ML estimates for materials that may not exist (not calculations):

Rb3HoV2O8 (space group P-3m1) was studied in ML-r2SCAN shifted to the HSE06 gap, where its index of refraction at 589 nm for light polarized perpendicular to the c-axis equals 1.85. VSi2Nb3 (space group Cmmm) was studied in ML-r²SCAN, where its intensity reflection coefficient at 650 nm equals 56.7 %. Within ML-r²SCAN, ScAgCa (space group P63/mmc) is found to have a total solar absorptance of an opaque surface of 40.6 %. LaGaRh2S6 (space group P21/m) was studied in ML-r²SCAN, where its pressure derivative of the band gap equals 11 meV/GPa.